Machine-learning estimates, not calculations

1. α-SnO (P4/nmm), K on Sn's site next to Zn on Sn's site: ML-HSE06 binding energy for (K_Sn-Zn_Sn)^{×} from K_Sn′ + Zn_Sn^{×} + h⁺ (> 0 is attractive) 0.41 eV
2. zinc-blende ZnSe (F-43m), In on Zn's site next to Si on Zn's site: ML-predicted HSE06 binding energy for neutral pair from neutral constituents (> 0 is attractive) 0.3 eV